Machine-learning estimates, not calculations

| Crystal | Theory | Remark | Result |
|---|---|---|---|
| HfH2(101) [I4/mmm] on an Ag3Sn(001) [Pmmn] substrate | ML-r2SCAN+rVV10 | - | ideal work of separation (W_sep) 1.74 J/m2 |
| ScPd3(111) [Pm-3m] on a Rb2Se(111) [Fm-3m] substrate | ML-r2SCAN+rVV10 | this method failed a lab check: work of separation | ideal work of separation (W_sep) 0.91 J/m2 |
| TaN(11-20) [P-62m] on a PtGeSe(010) [Pca21] substrate | ML-r2SCAN+rVV10 | this method failed a lab check: work of separation | ideal work of separation (W_sep) 0.56 J/m2 |
| MgB4(001) [Pnma] on a ThCl4(101) [I41/amd] substrate | ML-r2SCAN+rVV10 | - | ideal work of separation (W_sep) 0.75 J/m2 |
| Zr9S2(101) [I41/amd] on a NbPd3(101) [I4/mmm] substrate | ML-r2SCAN+rVV10 | - | ideal work of separation (W_sep) 4.11 J/m2 |
| Si(100) [Fd-3m] on an InI(010) [Cmcm] substrate | ML-r2SCAN+rVV10 | - | ideal work of separation (W_sep) 0.76 J/m2 |
| Fe(110) [Im-3m] on a HoTe(100) [Fm-3m] substrate | ML-r2SCAN+rVV10 | - | ideal work of separation (W_sep) 2 J/m2 |
| Ti(0001)–NbSi2(0001) interface | ML-r2SCAN+rVV10 | this method has passed no lab check, and failed one on pairs that react | separation work 4.58 J/m2 |
| Pm-3m ScPt3(100) on Fm-3m PbS(100) | ML-r2SCAN+rVV10 | this method failed a lab check: work of separation | ideal work of separation (W_sep) 1.87 J/m2 |
| Pd(100) [Fm-3m] on a Nd2O3(0001) [P-3m1] substrate | ML-r2SCAN+rVV10 | this method failed a lab check: work of separation | ideal work of separation (W_sep) 1.46 J/m2 |
| Nb2Se(100) [C2/m] on a NbAs(001) [I41md] substrate | ML-r2SCAN+rVV10 | - | ideal work of separation (W_sep) 2.97 J/m2 |
| Co(100) [Fm-3m] on a Pd3Te2(010) [Cmcm] substrate | ML-r2SCAN+rVV10 | - | ideal work of separation (W_sep) 2.71 J/m2 |
| La(100) [Fm-3m] on a HfO2(101) [P42/nmc] substrate | ML-r2SCAN+rVV10 | this method failed a lab check: work of separation | ideal work of separation (W_sep) 1.62 J/m2 |
| CoAl(110) on TiO2(110) (rutile structure) | ML-r2SCAN+rVV10 | this method failed a lab check: a work of adhesion's change between two substrates | separation work 1.31 J/m2 |
| NdSb(100) [Fm-3m] on a Pt(100) [Fm-3m] substrate | ML-r2SCAN+rVV10 | - | ideal work of separation (W_sep) 3.1 J/m2 |
| Ag(111) on WSi-ended W5Si3(110) (W5Si3 structure) | ML-r2SCAN+rVV10 | this method has passed no lab check, and failed one on pairs that react | separation work 2.81 J/m2 |
| Pt2B(0001) [P63/mmc] on a LaMg2(111) [Fd-3m] substrate | ML-r2SCAN+rVV10 | - | ideal work of separation (W_sep) 3.77 J/m2 |
| Ti3Al(20-21) [P63/mmc] on a TaN(11-20) [P-6m2] substrate | ML-r2SCAN+rVV10 | - | ideal work of separation (W_sep) 4.56 J/m2 |
| Al(001)–Pd-terminated PdCoO2(0001) interface | ML-r2SCAN+rVV10 | this method has passed no lab check, and failed one on pairs that react | separation work 5.42 J/m2 |
| P63/mmc Ho(10-11) on P213 RhSi(110) | ML-r2SCAN+rVV10 | - | ideal work of separation (W_sep) 3.56 J/m2 |
| Pna21 BeSiN2(010) on R-3c AlF3(11-20) | ML-r2SCAN+rVV10 | - | ideal work of separation (W_sep) 1.5 J/m2 |
| I4/mmm Mn2Au(001) on Pm-3m NbIr3(110) | ML-r2SCAN+rVV10 | - | ideal work of separation (W_sep) 4.8 J/m2 |
| Rh(111)–Ti2N(111) interface | ML-r2SCAN+rVV10 | this method has passed no lab check, and failed one on pairs that react | separation work 4.47 J/m2 |
| Pb(001) on AlN(11−20) (wurtzite structure) | ML-r2SCAN+rVV10 | this method failed its lab check | separation work 0.68 J/m2 |